La3Mg3Zn3Ni9PC5 (P-3m1)
functional: ML-r2SCAN
maximum plasma energy ħω_p: 3.16 eV

YSc4Zr5 (P4/mmm)
functional: ML-r2SCAN
maximum plasma energy ħω_p: 3.50 eV

LaTiIr (P4/nmm)
functional: ML-r2SCAN
maximum plasma energy ħω_p: 4.54 eV

Ba2PtSnAl2 (P4mm, tetragonal)
functional: ML-r2SCAN
maximum plasma energy ħω_p: 3.39 eV

La2PSe (R-3m)
functional: ML-r2SCAN
maximum plasma energy ħω_p: 4.26 eV

Li7ScSe2 (P-3m1, trigonal)
functional: ML-r2SCAN
maximum plasma energy ħω_p: 3.33 eV

LaMg3Bi2 (Pca21)
functional: ML-r2SCAN
maximum plasma energy ħω_p: 2.74 eV

MoPtZn (Cmcm, orthorhombic)
functional: ML-r2SCAN
maximum plasma energy ħω_p: 6.13 eV

HfTiGa8 (P4/mmm)
functional: ML-r2SCAN
maximum plasma energy ħω_p: 6.18 eV

AcMgPb (I4/mmm)
functional: ML-r2SCAN
maximum plasma energy ħω_p: 2.52 eV

Zr2CrMn8Ga (Cm, monoclinic)
functional: ML-r2SCAN
maximum plasma energy ħω_p: 1.60 eV

Ba6Sb2Se (Cmce, orthorhombic)
functional: ML-r²SCAN+rVV10
maximum plasma energy ħω_p: 1.21 eV

Sc3MgIn2 (Pbcm, orthorhombic)
functional: ML-r2SCAN
maximum plasma energy ħω_p: 2.48 eV

Ca3Au4V7 (C2/m)
functional: ML-r2SCAN
maximum plasma energy ħω_p: 2.28 eV

Mg3InAl3Si2 (Pmm2)
functional: ML-r2SCAN
maximum plasma energy ħω_p: 6.69 eV

PtSi (P4/nmm)
functional: ML-r2SCAN
maximum plasma energy ħω_p: 4.99 eV

La4MnPt (C2/m, monoclinic)
functional: ML-r2SCAN
maximum plasma energy ħω_p: 2.66 eV

Sr2Dy6Ga5Fe2Si3C (P6_3mc, hexagonal)
functional: ML-r2SCAN
maximum plasma energy ħω_p: 1.48 eV

Ba3Hf3Zr3Zn (R-3m, rhombohedral)
functional: ML-r2SCAN
maximum plasma energy ħω_p: 2.79 eV

Hf3TaSe8 (R-3m)
functional: ML-r²SCAN+rVV10
maximum plasma energy ħω_p: 3.10 eV

La2Rh4Al3Ge (P-4m2, tetragonal)
functional: ML-r2SCAN
maximum plasma energy ħω_p: 4.03 eV

IrMg2Pt (I-4m2, tetragonal)
functional: ML-r2SCAN
maximum plasma energy ħω_p: 6.67 eV

CdGe5Te5MoIr4 (P-42m, tetragonal)
functional: ML-r²SCAN+rVV10
maximum plasma energy ħω_p: 1.58 eV

Fe2Ir (P-3m1, trigonal)
functional: ML-r2SCAN
maximum plasma energy ħω_p: 5.58 eV

TiNb4Mo (P-3m1)
functional: ML-r2SCAN
maximum plasma energy ħω_p: 6.29 eV

Ni2Hf (I4/mmm, tetragonal)
functional: ML-r2SCAN
maximum plasma energy ħω_p: 5.29 eV

CaPt6PdB2 (P6/mmm, hexagonal)
functional: ML-r2SCAN
maximum plasma energy ħω_p: 5.76 eV

Sr2Ca2Y13Mg3 (R-3m)
functional: ML-r2SCAN
maximum plasma energy ħω_p: 1.63 eV

Zn6Sn5 (Ibam, orthorhombic)
functional: ML-r2SCAN
maximum plasma energy ħω_p: 6.68 eV

Mo3Au (P63/mmc)
functional: ML-r2SCAN
maximum plasma energy ħω_p: 5.32 eV

InNp2Ga4 (P2/m, monoclinic)
functional: ML-r²SCAN+rVV10
maximum plasma energy ħω_p: 2.94 eV

Sr2La3Mg5AlAg2 (Cmcm)
functional: ML-r2SCAN
maximum plasma energy ħω_p: 2.90 eV